# Machine-learning estimates

Calculations on tetragonal Co4Ir4Pd [I4/mmm, no. 139] with ML-DFT-r2SCAN yield a plasma frequency of 4.41 eV.
With ML-DFT-r2SCAN, we obtain for cubic AlBaCaSc [F-43m, no. 216] a plasma frequency of 2.05 eV.
Calculations on monoclinic Fe2Ga7In6Pd3Ti3 [C2/m, no. 12] with ML-DFT-r2SCAN yield a plasma frequency of 2.21 eV.
Calculations on Gd2Ag4Ga3O [P-4m2] with ML-DFT-r2SCAN yield a plasma frequency of 4.25 eV.
With ML-r2SCAN, from the Fermi surface, we obtain for orthorhombic InPdZr [Pnma, no. 62] a mean plasma frequency of 3.09 eV.
Calculations on Ca4HfSn3Pt4 [Cmcm] with ML-DFT-r2SCAN yield a plasma frequency of 2.94 eV.
With ML-DFT-r2SCAN, we obtain for orthorhombic MgNi2Y6 [Immm, no. 71] a plasma frequency of 1.55 eV.
With ML-r2SCAN+rVV10, we obtain for orthorhombic Ni5S4Sb [Immm, no. 71] a plasma frequency of 3.04 eV.
Calculations on Ti3Ga2Cu7Pd7Pt [R3m] with ML-DFT-r2SCAN yield a plasma frequency of 3.01 eV.
With ML-DFT-r2SCAN, we obtain for rhombohedral AsNUZn [R-3m, no. 166] a plasma frequency of 0.91 eV.
With ML-r2SCAN+rVV10, we obtain for Yb4Nb3Rh9Au2S2 [P-3m1] a plasma frequency of 1.89 eV.
With ML-DFT-r2SCAN, we obtain for triclinic Al8Rh4Sb3Si4Sr3 [P1, no. 1] a plasma frequency of 2.69 eV.
Calculations on LaPd2Zn3 [P4/mmm] with ML-DFT-r2SCAN yield a plasma frequency of 5.01 eV.
With ML-DFT-r2SCAN, we obtain for monoclinic In2Si [P2, no. 3] a plasma frequency of 5.08 eV.
Calculations on tetragonal Ba5InPd6Sr3 [P4/mmm, no. 123] with ML-DFT-r2SCAN yield a plasma frequency of 2.46 eV.
With ML-DFT-r2SCAN, we obtain for tetragonal AuPdZn4 [P4/mmm, no. 123] a plasma frequency of 8.16 eV.
With ML-DFT-r2SCAN, we obtain for tetragonal TaZn8 [I4/mmm, no. 139] a plasma frequency of 5.04 eV.
Calculations on orthorhombic AlC2V5 [Immm, no. 71] with ML-DFT-r2SCAN yield a plasma frequency of 3.19 eV.
With ML-DFT-r2SCAN, we obtain for hexagonal Al3AuGe2Y3 [P-62m, no. 189] a plasma frequency of 3.39 eV.
Calculations on Ba3Ca4Si2PtAu2 [R3m] with ML-DFT-r2SCAN yield a plasma frequency of 1.56 eV.
Calculations on orthorhombic Al3LaY [Cmcm, no. 63] with ML-DFT-r2SCAN yield a plasma frequency of 2.70 eV.
With ML-DFT-r2SCAN, we obtain for tetragonal Co5Zn4 [I4/mmm, no. 139] a plasma frequency of 5.90 eV.
With ML-DFT-r2SCAN, we obtain for orthorhombic AuCaInLa [Amm2, no. 38] a plasma frequency of 3.00 eV.
Calculations on orthorhombic CoSb2Zr2 [Pmc21, no. 26] with ML-DFT-r2SCAN yield a plasma frequency of 1.62 eV.